According to ML-r²SCAN, HgGeSiO<sub>5</sub> (C2/c) has a r2SCAN high-frequency relative permittivity of 3.94.